A fitted model's guesses for possibly hypothetical materials

When CuAu(101) on SiO2(001) (α-cristobalite structure) is calculated with ML-r2SCAN+rVV10 (remark: this method failed a lab check), the work of separation is 1.39 J/m².

We ran ML-r2SCAN+rVV10 on a (01-12) slab of TlScTe2 in R-3c (from the bulk band edges) and found that its ionization energy is 4.48 eV.

We ran ML-r2SCAN+rVV10 on As–Se–S glass (27 at.% As, 32 at.% Se and 41 at.% S) (remark: a learned potential made the glass) and found that its density is 3.47 g/cm³.

When Hf–Sn–Se glass (24 at.% Hf, 23 at.% Sn and 53 at.% Se) is calculated with ML-r2SCAN+rVV10 (remark: a learned potential made the glass), the formation energy is -0.90 eV/atom.

When Ni(111) on LaAlO3(10−10) (rhombohedral perovskite structure) is calculated with ML-r2SCAN+rVV10 with HSE06 band edges, the electron barrier is 2.02 eV.

When the (01-12) surface of Ca7Al9FeSi2B2 in P-3m1 is calculated with ML-r²SCAN, the work function is 3.28 eV.

We ran ML-r²SCAN on Ge–As–Se glass (19 at.% Ge, 8 at.% As and 73 at.% Se) (remark: a learned potential made the glass) and found that its static dielectric constant is 8.2.

We ran ML-r²SCAN on Ba3Zn4Si3As in Fmm2 and found that its bulk modulus is 51.4 GPa.

When the Pb(110)/1L MoSe2 junction is calculated with ML-r2SCAN+rVV10, the unrelaxed work of separation is 0.43 J/m².

We ran ML-r2SCAN and r2SCAN+rVV10 on Mg6TeO5 in C2/m and found that its static dielectric constant is 15.3.

When CaScPt in P4/nmm is calculated with ML-r²SCAN, the bulk modulus is 62 GPa.

We ran ML-r2SCAN+rVV10 on a (01-18) slab of In2Te2O in R-3m (from the bulk band edges) and found that its ionization energy is 5.50 eV.

We ran ML-r2SCANh on CsZr2Ti3NbO13 in P-1 and found that its electronic permittivity is 3.74.

When the Ta(110)/LaAlO3(10−10) interface is calculated with ML-r2SCAN+rVV10 with HSE06 band edges, the electron barrier is 1.38 eV.

When Ba5Mg4Zn4 in I4/m is calculated with ML-r²SCAN, the formation energy is -0.10 eV per atom.

When amorphous Sb9Ge9Ag82 is calculated with ML-r2SCAN+rVV10 (remark: a learned potential made the glass), the Young's modulus is 52.7 GPa.